Values estimated by a neural network for real and hypothetical materials (not first-principles results).

With ML-GW (G0W0 from r2SCAN), we obtain for Mg$_{3}$Nb$_{6}$Se$_{11}$ in P-3m1, trigonal an estimated band gap of 0.65 eV.